Compound	Symmetry	Method	Result
Sc2Ni4Zn3	Cmce	ML-r2SCAN meta-GGA	bare plasma frequency ωpl 3.3 eV
Zr2CoAl3	P6_3/mmc, hexagonal	ML-r2SCAN meta-GGA	bare plasma frequency ωpl 2.4 eV
Zr6Cu36As3P8	R32	ML-r2SCAN meta-GGA	bare plasma frequency ωpl 2.5 eV
ZrRhAu2	P4/mmm, tetragonal	ML-r2SCAN meta-GGA	bare plasma frequency ωpl 4.4 eV
CaZn15Fe3Ni24Bi4	P-6m2, hexagonal	ML-r2SCAN meta-GGA	bare plasma frequency ωpl 2.8 eV
Y2MgZrO	P4/mmm, tetragonal	ML-r2SCAN meta-GGA	bare plasma frequency ωpl 3.0 eV
Zn7In3	C2/m, monoclinic	ML-r2SCAN meta-GGA	bare plasma frequency ωpl 8.8 eV
Ag2Au5Zn4	P-1, triclinic	ML-r2SCAN meta-GGA	bare plasma frequency ωpl 6.7 eV
ZrFePt2	Cmcm, orthorhombic	ML-r2SCAN meta-GGA	r2SCAN plasma frequency 3.6 eV
Ti3Nb15Al20Sn2	P-31m, trigonal	ML-r2SCAN meta-GGA	bare plasma frequency ωpl 2.5 eV
Hf5Ga4Ir	P4/mmm, tetragonal	ML-r2SCAN meta-GGA	bare plasma frequency ωpl 4.3 eV
In3F2	I4/mmm, tetragonal	ML-r2SCAN meta-GGA	bare plasma frequency ωpl 5.0 eV